Values estimated by a neural network for materials that may not exist (not simulated directly):

We ran ML-r²SCAN on ZrTaMn (Imma) and found that its stiffness matrix element C11 is 210 GPa. When hexagonal Ti6FeNb (P-6m2) is calculated with ML-r²SCAN, the solar absorptance at zero transmittance is 38.2 %. When YBiNi2S6 (R3) is calculated with ML-r2SCAN+U and HSE06, the ionic dielectric constant is 9.7. We ran ML-r²SCAN on orthorhombic SrLa2GaO5 (Immm) and found that its volume is 15.2 Å³/atom.